ErPt3 on Si(001), with segregated Sn
functional: ML-DFT (r2SCAN)
interface energy: -0.1 J/m²

Sc3Si5/CdTe(110) stack
functional: ML-DFT (r2SCAN)
interface energy: 0.2 J/m²